Rough figures, taken from calculations and perturbed at random.

Approximate HSE06 hybrid DFT predicts the binding energy of the complex (neutral defects, positive = bound) for the H_i–H_i center in bixbyite Y2O3 to be 3.70 eV.
Checked the approximate r2SCAN meta-GGA three-dimensional migration energy for interstitial Al (Al_i) diffusion in ordered zinc-blende Si0.5Ge0.5 (charge state +1) (remark: At the highest saddle the closed shell isn't the lowest electronic state; If the spin changes on the way, to 2 unpaired electrons, the barrier in r2SCAN could be as low as 1.22 eV) and got 1.14 eV.
The approximate r2SCAN meta-GGA prediction for the binding energy of the complex (O_P^{•} + Si_In^{•} -> (O_P-Si_In)^{••}, positive = bound) of the Si_In–O_P center in InP is -0.03 eV.
The approximate dielectric-dependent hybrid + SOC value of the band offset CBM(KNbO3) − CBM(K0.5Na0.5NbO3) for K0.5Na0.5NbO3/KNbO3 on K0.5Na0.5NbO3(001) (remark: this method failed a lab check: barrier for electrons) is about 0.11 eV.
Next is aluminum nitride/AlxGa1−xN (x = 0.8125) grown on Al0.625Ga0.375N(0001), where approximate HSE06 + SOC puts the band offset CBM(Al0.8125Ga0.1875N) − CBM(AlN) at about -0.32 eV.
The trap level E_t − E_v (0/+) obtained with approximate HSE06 hybrid DFT for the Ti_Hf–Sc_Hf center in baddeleyite-type HfO2 (remark: the host may rearrange around Sc_Hf–Ti_Hf(+1)) is about 0.1 eV.
Approximate HSE06 hybrid DFT | Sr on Hf's site next to a vacancy of O in HfZrO4 (Pc, an ordered alloy) | binding energy of the complex (neutral defects, positive = bound) | 6.92 eV
Going by approximate r²SCAN+rVV10, the work of separation per unit area for zinc selenide (111)A [F-43m]/lanthanum oxide (0001) [P-3m1] should be about 0.79 J/m^2.
Method: approximate HSE06 hybrid DFT; property: trap depth E_c − E_t (+/2+); structure: the Ge_Zr–Al_Zr center in monoclinic ZrO2 (P2_1/c, No. 14) (remark: the host may rearrange around Al_Zr–Ge_Zr(+1); the host may rearrange around Al_Zr–Ge_Zr(+2)); value: about 4.28 eV.
Here the band offset CBM(GeO2) − CBM(ZrO2) for the germanium dioxide (100) [P4_2/mnm]/zirconia(100) [P4_2/nmc] heterointerface is given by approximate r²SCAN+rVV10 with HSE06 band edges as -2.05 eV.
Entry for the Sr_Hf–Nb_Hf center in monoclinic HfO2: approximate r2SCAN meta-GGA trap level E_t − E_v (2-/-) = about 3.91 eV.
As for Sn migration by the vacancy mechanism in Nb (Im-3m, bcc, on Nb's site, paired with a vacancy of Nb), the solute-vacancy binding energy (positive = attractive) with approximate r2SCAN meta-GGA comes out at about 0.49 eV.
The predicted lowest energy found relative to the nearest-neighbour configuration for defects 5.44 Å apart in charge state 0 for the Ga_Cd–As_Te center in CdTe, using approximate r2SCAN meta-GGA, is about 0.38 eV.
